A fitted model's guesses for possibly hypothetical materials (not calculations)

Sr2MgN2 (Cmc21) was studied in ML-r²SCAN+rVV10 and r²SCAN, where its max. energy harvesting FoM equals 4.76 GPa.